Estimates, from a fitted model

For each compound: ML-estimated bulk modulus B [GPa]; ML-estimated thermal conductivity κ [W m⁻¹ K⁻¹]
MgBFe 111 18.6
Sc0.64Hf0.3F3.36 78 4.51
YbP12Ni4 137 7.3
Cr0.02Mn1.98GaAl 103 20.5
hexagonal CoGe2 [P63/mmc] 141 32.7
KC3 26.6 12.8
Al2Si0.935O2.8F3.2H0.408 107 6.8
Ca3Fe2O6 139 4.66
HgZnF3 76 1.58
Tl2Se3 22.2 0.54
Lu6NiSb2 70 5.4
LaPt3As 139 9.9
BaCuO2 85 2.77
Sr2Si5B5 113 12.5
Ce0.89La0.11B6 173 42.4
monoclinic GdBiO3 [C2/c] 93 1.64
TiRhGa 165 7.7
Ca2.99Y0.01Sb2 40.1 1.43
Y2Mg14Ti2O27 142 3.99
MgCu3O2 108 3.58
orthorhombic Y0.75Gd2.25Ni [Pnma] 45.4 3.25
orthorhombic TbAsO [Pnma] 102 3.13
FeC2 225 47.7
Al2.01SiO5.24F0.76H0.43 159 6.2
TaPRu 251 8.5
Br4Pt 16.3 1.39
LiFeSbO4F 108 4.25
KNb(SnS3)3 23.1 0.88
ZnSe0.1S0.9 76 7.9
Mo0.1Sn0.9Se2 33.3 2.85
hexagonal Zr2GaS [P63/mmc] 124 16.4
cubic W0.9Ge0.1 [Im-3m] 306 21.1